Machine-learning estimates, not calculations

[ML-HSE06] GaN, interstitial Cr atom, q = +2, wurtzite: migration barrier = 1.51 eV
[surrogate r2SCAN] SnO, C_O–V_O pair in charge state 0, tetragonal: migration barrier = 1.56 eV